These calculated values have been blurred a little, so none is exact

Crystal, Symmetry, Case, Functional, Remark, Result
monoclinic HfO2, -, first-neighbour pair formed by a single W atom replacing Hf and the La_Hf substitutional defect, approximate HSE06, -, -1/-2 thermodynamic level (from VBM) 5.34 eV
diamond (C), -, one Al atom in place of a host C atom next to P at a site normally held by C, approximate HSE06, -, ε(0/-2) above the valence band maximum 5.34 eV
orthorhombic Si2N2O, -, single F atom replacing O paired with the O-on-N substitution at nearest-neighbour distance, approximate HSE06, -, transition level above valence band (0/-2) 5.79 eV
HfZrO4, Pc, "nearest-neighbor pair of a La atom occupying a Hf site and C substituting for O, an ordered alloy", approximate HSE06, the host may rearrange around C_O–La_Hf(+5); C_O–La_Hf(+5) may not be converged, +5/+1 ionization level above the VBM 2.87 eV
zinc-blende GaAs, F-43m, indium replacing a gallium atom paired with a H_i interstitial, approximate HSE06, -, transition level above valence band (+1/-1) 1.13 eV
ZrSiO4, I41/amd, La_Zr-N_O complex, approximate HSE06, La_Zr–N_O(+3) may not be converged; the host may rearrange around La_Zr–N_O(+3), (+3/+1) level measured from the valence band maximum 0.92 eV
4H-SiC, -, Be on Si's site next to Cl on C's site, approximate HSE06, -, "+1/0 level, VBM-referenced 2.58 eV"
wurtzite AlN, -, O on N's site next to Y on Al's site, approximate HSE06, -, ε(+1/-1) referenced to the valence band edge 4.31 eV
diamond cubic Si, -, nearest-neighbour pair of the H interstitial and C on the Si sublattice, approximate HSE06, -, thermodynamic 0/-1 level above the valence band 1.08 eV
rutile SnO2, P42/mnm, Al on Sn's site next to In on Sn's site, approximate HSE06, -, transition level above valence band (-1/-2) 1.49 eV
zinc-blende BAs, -, C on As's site next to a vacancy of B, approximate HSE06, -, transition level above valence band (0/-1) 1.06 eV
zinc-blende AlAs, -, missing Al atom beside Si in place of one Al atom, approximate HSE06, Si_Al–v_Al can rearrange into a lower defect, location of ε(0/-1) above the valence band edge 0.59 eV